ML-r²SCAN gives an ordered Zn0.75Cd0.25Te(110) slab in P-43m an adsorption energy of O by r2SCAN of 1.6 eV.
ML-RPBE predicts that a La5Sc10Si21Ni27(212) slab in Pnma has an adsorption energy of CH3 by RPBE of 0.3 eV.
ML-r²SCAN predicts that a C6H6Br2O3(001) slab in I4/mmm has an adsorption energy of OH by r2SCAN of 1.6 eV.
an ML model of the study of adsorption in HSE06 (starting from r2SCAN's structures) predicts that a KLi4BiS4(001) slab in Pnma has an adsorption energy of S by HSE06 of 0.6 eV.
an ML model of the study of adsorption in HSE06 (starting from r2SCAN+rVV10's structures) gives the (001) surface of BaSrBe4N4 in I4/mcm an adsorption energy of H2O by HSE06 of -0.8 eV.
an ML model of the study of adsorption in HSE06+D4 (starting from r2SCAN's structures) predicts that a Zr3Al7(111) slab in P-4m2 has an adsorption energy of O by HSE06+D4 of -2.4 eV.
ML-RPBE predicts that the (10-11) surface of ZrTiBi2 in P-3m1 has an adsorption energy of Cl by RPBE of -2.0 eV.
ML-r²SCAN gives a (01-1)-oriented surface of vanadyl arsenate (VO(AsO4)) in P-1 an adsorption energy of F by r2SCAN of 1.5 eV.
an ML model of the study of adsorption in HSE06+D4 (starting from r2SCAN's structures) predicts that an Y4CdTe7(0001) slab in P-3m1 has an adsorption energy of COOH by HSE06+D4 of 0.1 eV.
ML-RPBE predicts that a K15Na5P24C12(100) slab in Im-3m has an adsorption energy of O by RPBE of 0.0 eV.
ML-r²SCAN gives the (100) surface of Sr8Ag2N in C2/m an adsorption energy of CH3 by r2SCAN of 0.0 eV.
ML-r²SCAN predicts that a Pt4In3Sb(010) slab in Pmm2 has an adsorption energy of F by r2SCAN of -0.3 eV.
an ML model of the study of adsorption in HSE06+D4 (starting from r2SCAN's structures) predicts that the (110) surface of Re3Al in Fm-3m has an adsorption energy of H by HSE06+D4 of -0.9 eV.
an ML model of the study of adsorption in HSE06 (starting from r2SCAN's structures) gives a BeSnBi2(01-12) slab in P3m1 an adsorption energy of H by HSE06 of 0.2 eV.
ML-RPBE predicts that a TaNi5Pt6(041) slab in Cmmm has an adsorption energy of OOH by RPBE of 3.0 eV.
an ML model of the study of adsorption in HSE06 (starting from r2SCAN's structures) predicts that the (110) surface of Sc2OsCa in Fm-3m has an adsorption energy of CO by HSE06 of -2.8 eV.